Estimates for ideal, clean interfaces

- film of I-4 Ni$_3$P (100) on I4/mmm SrGa$_4$ (112): estimated r2SCAN+rVV10 work per unit area to separate the interface into two free surfaces 2.4 J m⁻²
- film of P-6m2 ZrTe (10-10) on Pnma CaSnO$_3$ (010): estimated r2SCAN+rVV10 (remark: this method failed a lab check: work of separation) work per unit area to separate the interface into two free surfaces 0.5 J m⁻²
- film of Fm-3m CdO (100) on Fm-3m BaO (100): estimated r2SCAN+rVV10 work per unit area to separate the interface into two free surfaces 0.9 J m⁻²
- P63/mmc Ta3AlC2(0001) on Fd-3m LuIr2(111): estimated r2SCAN+rVV10 work per unit area to separate the interface into two free surfaces 5.9 J m⁻²